Surrogate-model predictions

When ZrB12(110) (Fm-3m) on a Cu3Au(110) (Pm-3m) substrate is calculated with surrogate r2SCAN+rVV10, the work of separation is 3.57 J/m².